ML estimates for possibly hypothetical materials

* monoclinic rubidium dichromate(001) surface (space group P21/c): ML-r2SCAN meta-GGA ionization potential 6.99 eV
* Hf (space group P63/mmc), dilute Ru solute: ML-r2SCAN meta-GGA heat of solution from its element 0.50 eV
* Al4CO4 (010) (Cmc21)/Y2SiO5 (20-1) (C2/c) interface: ML-r2SCAN+rVV10 with HSE06 band edges valence offset (film less substrate) 0.36 eV
* junction between AlAs1−xSbx (x = 0.1875) and Zn0.75Cd0.25S0.4375Te0.5625, coherently strained to (110)-oriented Ge: ML-HSE06+SOC (remark: this method failed a lab check) hole barrier from the first layer into the second 0.20 eV